Estimates for ideal, clean interfaces

estimated r²SCAN+rVV10 predicts that hexagonal AlB2(10-12) covered by cubic TiRu(110) has a work of separation of 4.21 J m-2.
estimated r²SCAN+rVV10 predicts that Pmc21 AlInN2(100) [wurtzite (11-20)] on I-42m Cu2HgGeS4(001) has a work of separation of 1.28 J m-2.